MgGaF₅ (space group C2/c) by ML-HSE06 hybrid DFT → birefringence 0.011
BiInTe (space group Pnma) by ML-HSEsol, of the electrons alone, at long wavelengths → birefringence 0.636
SmOF (space group Pnma) by ML-r2SCAN meta-GGA → birefringence 0.072
Sc₇Nb₉O₂₄ (space group P1) by ML-HSE06 hybrid DFT → birefringence 0.273
Ca₂InBi₂AuS₈ (space group P1̄) by ML-HSE06 hybrid DFT → birefringence 0.551
AuNb₃(AsO₄)₆ (space group R3) by ML-HSE06 hybrid DFT → birefringence 0.035
Ca4Zn3I14 (space group P-62m) by ML-HSE06 hybrid DFT → birefringence 0.037
NaFePHO₅ (space group P6₂22) by ML-r2SCAN+U and HSE06 → birefringence 0.055
BaNaCaAgP₂ (space group P3̄m1) by ML-r2SCAN and r2SCAN+rVV10 → birefringence 0.144
CsHgCl₃ (space group P422) by ML-HSE06 hybrid DFT → birefringence 0.027
Sr2Ca2DyScSb2O12 (space group P21/c) by ML-HSE06 hybrid DFT → birefringence 0.011
Cd2Si3Pb4S8O4 (space group Cc) by ML-r2SCAN and r2SCAN+rVV10 → birefringence 0.099
C₅H₁₀N₂O (space group Cc) by ML-HSE06 hybrid DFT → birefringence 0.112
RaAsF6 (space group Fm-3m) by ML-HSE06 hybrid DFT → birefringence 0.000
Ca₂MgMnV₃O₁₃ (space group I4̄m2) by ML-HSE06 hybrid DFT → birefringence 0.142
LiInOF₂ (space group Pnma) by ML-r2SCAN meta-GGA → birefringence 0.090